# Approximate values from a learned model (not first-principles results)

HfInNaSeS$_2$ [Cmcm, #63] | ML-r²SCAN | spacing of the two lowest CBs 0.11 eV
In$_2$AlF$_9$ [P$\bar{4}$m2, #115] | ML-r²SCAN | spacing of the two lowest CBs 2.62 eV
C$_{10}$H$_{20}$N$_4$O$_3$ [P$\bar{1}$, #2] | ML-r2SCAN+rVV10 | spacing of the two lowest CBs 0.07 eV
Ca$_4$OS$_3$ [P2/c, #13] | ML-r²SCAN | spacing of the two lowest CBs 0.06 eV
MoLaN$_3$ [P2$_1$/m, #11] | ML-r²SCAN | spacing of the two lowest CBs 0.75 eV
Ga$_2$Li$_2$Te$_3$ [C2/m, #12] | ML-r2SCAN+rVV10 | spacing of the two lowest CBs 0.46 eV
In$_3$BiSe$_6$ [P1, #1] | ML-r²SCAN | spacing of the two lowest CBs 0.46 eV
ZrSb$_4$O$_8$ [P$\bar{4}$b2, #117] | ML-r2SCAN+rVV10 | spacing of the two lowest CBs 0.10 eV
Y2Si6B4S6O15 [P2/m] | ML-r²SCAN | spacing of the two lowest CBs 0.05 eV
Th2Se3S [P-3m1] | ML-r2SCAN+rVV10 | spacing of the two lowest CBs 0.38 eV
BaHfSi₂O₇ [C2, No. 5] | ML-r²SCAN | spacing of the two lowest CBs 0.47 eV
Hf$_2$N$_2$Se [Immm, #71] | ML-r²SCAN | spacing of the two lowest CBs 0.58 eV
Li2NiW2O8 [P-1] | ML-r²SCAN | spacing of the two lowest CBs 0.23 eV
HfY$_3$K$_3$S$_8$ [R$\bar{3}$m, #166] | ML-r²SCAN | spacing of the two lowest CBs 0.14 eV
SnZrSr$_2$O$_6$ [Fm$\bar{3}$m, #225] | ML-r²SCAN | spacing of the two lowest CBs 0.20 eV
Al2Ge2O7 [C2/m] | ML-r²SCAN | spacing of the two lowest CBs 2.63 eV